V5Se4 (I4/m), (110) surface
functional: ML-RPBE
RPBE adsorption energy of H: 0.48 eV

V5Te6S2 (Cmmm), (221) surface
functional: ML-RPBE
OH adsorption energy (RPBE): -0.20 eV